Calculated results with some random noise added

approximate HSE06 gives Na on Zn's site next to a vacancy of O in wurtzite ZnO [P63mc] (remark: a level of Na_Zn may be missing) a binding energy Eb (energy cost of separating the pair) for Na_Zn^{-1} + V_O^{0} -> (Na_Zn-V_O)^{-1} of 0.47 eV.
approximate HSE06 predicts that the Al-Al pair (AlZn–AlZn) in indium gallium zinc oxide (InGaZnO4) [#10] (an ordered alloy) has a binding energy Eb (energy cost of separating the pair) for Al_Zn^{+1} + Al_Zn^{+1} -> (Al_Zn-Al_Zn)^{+2} of -0.11 eV.
approximate HSE06 gives the Mg-C pair (MgZr–CO) in monoclinic zirconium oxide (remark: C_O(+6) may not be converged) a binding energy Eb (energy cost of separating the pair) for C_O^{+6} + Mg_Zr^{-2} -> (C_O-Mg_Zr)^{+4} of 3.79 eV.
approximate HSE06 gives interstitial H next to interstitial H in ZnTe [F-43m] a binding energy Eb (energy cost of separating the pair) for H_i^{-1} + H_i^{+1} -> (H_i-H_i)^{0} of 2.92 eV.
approximate HSE06 predicts that Al on Si's site next to P on Si's site in 3C-SiC [F-43m] (remark: Al_Si(0) may not be converged) has a binding energy Eb (energy cost of separating the pair) for neutral pair from neutral constituents of 2.53 eV.
approximate HSE06 gives the Se-Mg pair (SeAs–MgGa) in gallium(III) arsenide (GaAs) a binding energy Eb (energy cost of separating the pair) for p-type limit, EF = Ev of 0.51 eV.
approximate HSE06 gives the Y-Ti pair (YHf–TiHf) in o-hafnium dioxide [#29] a binding energy Eb (energy cost of separating the pair) for Ti_Hf^{-2} + Y_Hf^{-1} -> (Ti_Hf-Y_Hf)^{-3} of -0.3 eV.
approximate HSE06 predicts that the Ta-Al pair (TaHf–AlZr) in hafnium zirconate (HfZrO4) [#7] (an ordered alloy) has a binding energy Eb (energy cost of separating the pair) for Al_Zr^{0} + Ta_Hf^{+1} -> (Al_Zr-Ta_Hf)^{+1} of 0.33 eV.
approximate HSE06 predicts that As on N's site next to interstitial N in wurtzite GaN [P63mc] has a binding energy Eb (energy cost of separating the pair) for As_N^{0} + N_i^{0} -> (As_N-N_i)^{0} of -0.46 eV.
approximate HSE06 predicts that Ti on Si's site next to interstitial H in β-Si3N4 [P63/m] (remark: some electrons of Ti_Si–H_i(-3) may be the host's own) has a binding energy Eb (energy cost of separating the pair) for Ti_Si^{-2} + H_i^{-1} -> (Ti_Si-H_i)^{-3} of -0.43 eV.
approximate HSE06 gives the Si-Bi pair (Si_i–Bi_Si) in elemental silicon (Si) a binding energy Eb (energy cost of separating the pair) for Bi_Si^{+1} + Si_i^{0} -> (Bi_Si-Si_i)^{+1} of 0.26 eV.
approximate HSE06 gives the O-Hf pair (O_i–Hf_Y) in cubic yttrium(III) oxide a binding energy Eb (energy cost of separating the pair) for n-type limit, EF = Ec of 0.08 eV.
approximate HSE06 gives the Ti-Mg pair (TiIn–MgIn) in cubic indium sesquioxide a binding energy Eb (energy cost of separating the pair) for Mg_In^{0} + Ti_In^{+1} -> (Mg_In-Ti_In)^{+1} of -0.18 eV.
approximate HSE06 gives the Sr-Al pair (SrLa–AlLa) in hexagonal lanthanum(III) oxide a binding energy Eb (energy cost of separating the pair) for neutral pair from neutral constituents of 0.65 eV.
approximate HSE06 gives the F-C pair (FO–CO) in quartz (silicon dioxide) [#154] (remark: C_O–F_O(0) has rearranged away from the named sites) a binding energy Eb (energy cost of separating the pair) for C_O^{-1} + F_O^{+1} -> (C_O-F_O)^{0} of 4.1 eV.
approximate HSE06 gives the Fe-C pair (FeGa–CO) in β-gallia a binding energy Eb (energy cost of separating the pair) for neutral pair from neutral constituents of -0.35 eV.
approximate HSE06 predicts that the vacancy-Re pair (VSe–ReW) in 2H-tungsten(IV) selenide (remark: the donor level of Re_W is probably too deep) has a binding energy Eb (energy cost of separating the pair) for Re_W^{+1} + V_Se^{0} -> (Re_W-V_Se)^{+1} of -0.11 eV.
approximate HSE06 predicts that the F-F pair (FO–FO) in rutile titania (remark: sensitive to the host's soft mode) has a binding energy Eb (energy cost of separating the pair) for F_O^{0} + F_O^{0} -> (F_O-F_O)^{0} of 0.27 eV.
approximate HSE06 gives the vacancy-Si pair (VP–SiIn) in indium(III) phosphide (InP) a binding energy Eb (energy cost of separating the pair) for Si_In^{+1} + V_P^{-1} -> (Si_In-V_P)^{0} of 0.28 eV.
approximate HSE06 predicts that S on N's site next to S on N's site in BN [F-43m] has a binding energy Eb (energy cost of separating the pair) for S_N^{+1} + S_N^{+1} -> (S_N-S_N)^{+2} of -0.95 eV.
approximate HSE06 gives the Hf-Cl pair (HfAl–ClO) in corundum (aluminium oxide) a binding energy Eb (energy cost of separating the pair) for Cl_O^{+1} + Hf_Al^{0} -> (Cl_O-Hf_Al)^{+1} of 0.55 eV.
approximate HSE06 predicts that the La-Al pair (LaHf–AlSi) in hafnon (hafnium orthosilicate) (remark: Al_Si–La_Hf can rearrange into a lower defect) has a binding energy Eb (energy cost of separating the pair) for neutral pair from neutral constituents of 0.15 eV.
approximate HSE06 predicts that the vacancy-Si pair (VIn–SiGa) in CuAu-type InGaAs2 (an ordered alloy) (remark: Si_Ga–v_In can rearrange into a lower defect; v_In can rearrange into a lower defect) has a binding energy Eb (energy cost of separating the pair) for neutral pair from neutral constituents of 0.68 eV.
approximate HSE06 gives the Sb-Al pair (SbGe–AlGe) in rutile germanium oxide [#136] a binding energy Eb (energy cost of separating the pair) for neutral pair from neutral constituents of 4.02 eV.